In addition, the ML-estimated thermal conductivity of Ag2C2S4 is 1.13 W/(m K).
<!-- CrGeSe3 ML-estimated thermal conductivity: 0.98 W/mK -->
Sample: NaZnN. Known ML-estimated room-temperature thermal conductivity: 10.8 W/(m K).
At room temperature, Ca3Al2As4 has an ML-estimated thermal conductivity κ of 2.9 W/(m K).
The material of interest, LiEuAs, has an ML-estimated thermal conductivity k of 0.0229 W/(cm K).
The ML-estimated thermal conductivity of Hf2Lu2O7 is on the order of 2.0 W/(m K).
A: La3Fe5O12 has an ML-estimated thermal conductivity of 3.7 W m⁻¹ K⁻¹.
ML-estimated thermal conductivity [CuBiSeF2] = 1.11 W/(m K)